Output of a DFT surrogate

We ran ML-r2SCAN meta-GGA on Y5Si3 on 3C-SiC(001) and found that its interfacial energy is 1.66 J m⁻².
When TiZn3 on ZnSe(001) is calculated with ML-r2SCAN meta-GGA, the interfacial energy is 0.48 J m⁻².
When ZnTe(001) contacted by NiB is calculated with ML-r2SCAN meta-GGA, the interfacial energy is 1.13 J m⁻².
We ran ML-r2SCAN meta-GGA on Er3Si5 on GaN(10-10) and found that its interfacial energy is 0.12 J m⁻².
We ran ML-r2SCAN meta-GGA on TaV2 on CdZnTe2(110) and found that its interfacial energy is 0.75 J m⁻².
We ran ML-r2SCAN meta-GGA on ScRh on O-terminated diamond(111) and found that its interfacial energy is -6.11 J m⁻².
We ran ML-r2SCAN meta-GGA on Ga$_2$AsP(110) contacted by Cu and found that its interfacial energy is 1.13 J m⁻².
We ran ML-r2SCAN meta-GGA on Yb on InP(001) and found that its interfacial energy is -2.75 J m⁻².
We ran ML-r2SCAN meta-GGA on InGaAs$_2$(110) contacted by SrGe and found that its interfacial energy is -0.33 J m⁻².
When ZnS(110) contacted by Ti$_2$Pd$_3$ is calculated with ML-r2SCAN meta-GGA, the interfacial energy is 0.38 J m⁻².
We ran ML-r2SCAN meta-GGA on AlSb(001) contacted by YRh and found that its interfacial energy is -0.13 J m⁻².
When Si(111) contacted by ZrVSi is calculated with ML-r2SCAN meta-GGA, the interfacial energy is 0.74 J m⁻².
When RuGa on InAs(110) is calculated with ML-r2SCAN meta-GGA, the interfacial energy is 0.82 J m⁻².
We ran ML-r2SCAN meta-GGA on InGaP$_2$(001) contacted by Pd$_5$B$_2$ and found that its interfacial energy is 0.42 J m⁻².
When AlSb(001) contacted by Ti$_2$N is calculated with ML-r2SCAN meta-GGA, the interfacial energy is 1.12 J m⁻².
We ran ML-r2SCAN meta-GGA on GdSi2 on β-Ga2O3(001) and found that its interfacial energy is -2.01 J m⁻².
When AuPb2 on H-terminated diamond(110) is calculated with ML-r2SCAN meta-GGA, the interfacial energy is -0.49 J m⁻².
When AlN(000-1) contacted by YAu is calculated with ML-r2SCAN meta-GGA, the interfacial energy is 1.36 J m⁻².
We ran ML-r2SCAN meta-GGA on SiGe(110) contacted by ScB$_2$ and found that its interfacial energy is 1.17 J m⁻².
When BAs(001) contacted by TiCo$_2$Ga is calculated with ML-r2SCAN meta-GGA, the interfacial energy is 1.32 J m⁻².
When 4H-SiC(000-1) contacted by LaSn$_3$ is calculated with ML-r2SCAN meta-GGA, the interfacial energy is 1.45 J m⁻².
When In$_2$AsP(110) contacted by TiNi$_3$ is calculated with ML-r2SCAN meta-GGA, the interfacial energy is 0.97 J m⁻².
When AlGaAs$_2$(110) contacted by Ti$_2$Pd$_3$ is calculated with ML-r2SCAN meta-GGA, the interfacial energy is 0.49 J m⁻².
When InGaAs$_2$(110) contacted by YIr$_2$ is calculated with ML-r2SCAN meta-GGA, the interfacial energy is 0.39 J m⁻².